# Learned estimates of DFT results for real and hypothetical materials

TiC(110) with a Cu3Au(111) overlayer / ML-r²SCAN+rVV10 (remark: this method failed a lab check) / work of separation: 3.31 J/m²